Estimates, from a fitted model

# ML-estimated formation enthalpy per atom [eV/atom]; ML-estimated volume per atom V₀ [Å³]; ML-estimated point of fusion [K]; ML-estimated thermal conductivity [W m⁻¹ K⁻¹]
cubic Sc$_{2}$Ti$_{2}$O$_{7}$ [Fd$\bar{3}$m, cubic]: -3.56 10.82 2052 2.80
Zr3Rh: -0.52 20.5 1541 3.07
CrCl$_{5}$: -0.78 26.0 333 1.13
YNiP$_{3}$: -0.93 16.49 1463 5.4
MgSeO$_{4}$: -1.67 12.03 1164 5.2
BiIS$_{0.73}$Te$_{0.27}$: -0.36 32.1 798 0.58
PrAlH$_{6}$: -0.33 9.54 1030 3.94
La$_{6}$Be$_{2}$WO$_{14}$: -3.42 14.61 2143 1.95
NaHg2I5: -0.58 40.0 498 0.357
RuP$_{3}$: -0.58 15.21 1697 22.5
PtSi$_{2}$: -0.44 15.51 1438 30.1
AsClO: -1.09 21.5 422 2.03
GaCl$_{4}$: -1.21 29.6 295 1.51
MoC: -0.19 10.25 2913 130
GdTa$_{3}$: 0.05 20.8 2084 10.8
CaO2: -2.26 12.15 1671 5.5
Mn2.73Sn0.27O4: -2.01 10.83 1667 3.47
V$_{2}$NiBi$_{2}$SO$_{11}$: -1.81 12.71 1219 1.53
AlCo3 [Pm-3m]: -0.25 11.67 1518 42.1
cubic P$_{6}$Pb$_{4}$O$_{19}$ [I23, cubic]: -2.19 13.55 1112 1.61
Zn2VLiO5: -2.16 11.43 1294 2.55
rhombohedral Cs$_{8}$PbO$_{6}$ [R$\bar{3}$, rhombohedral]: -1.37 27.7 902 0.62
Zr$_{3}$Tl$_{2}$Cl$_{12}$O: -1.98 27.2 728 0.61
Yb$_{5}$Cu$_{3}$: -0.20 26.6 804 13.9
cubic Cu$_{0.96}$Co$_{0.96}$N$_{0.18}$O$_{0.9}$ [Pn$\bar{3}$m, cubic]: -0.63 10.92 1374 2.97
Li$_{4}$ZnCl$_{6}$: -1.95 18.96 729 1.16
As3H2: 0.10 18.47 447 2.76
PbFe2O4: -1.52 14.20 1464 3.53
Cs$_{4}$Zn$_{3}$Cl$_{10}$: -1.94 31.3 674 0.60
AlI$_{3}$F$_{6}$: -1.98 19.88 521 1.37
Cu$_{2}$LuAl: -0.40 16.01 1383 35.4
Cs2NdHCl6: -2.23 31.4 851 0.55